Machine-learning estimates, not calculations

## TiN(001) bonded to CaMoO4(112)
ML-predicted r2SCAN+rVV10 results
remark: this method failed a lab check: a work of adhesion's change between two substrates
work of separation: 0.83 J m⁻²

## Fm-3m Cu(110) on Pnma MoGe2(101)
ML-predicted r2SCAN+rVV10 results
work of separation: 3.14 J m⁻²

## Fm-3m KF(100) on Ibam SiSe2(010)
ML-predicted r2SCAN+rVV10 results
work of separation: 0.15 J m⁻²

## orthorhombic FeAl3Si2(100) deposited on cubic PbSe(100)
ML-predicted r2SCAN+rVV10 results
remark: this method failed a lab check: work of separation
work of separation: 0.8 J m⁻²